Estimates from a network trained on simulations for real and hypothetical materials (not simulated directly)

| formula | space group | case | functional | formation energy [eV] |
|---|---|---|---|---|
| trigonal Ga4Pd7 | P3_121 | point defect V(Ga)^0, Ga-rich | ML-DFT-r2SCAN | 2.06 |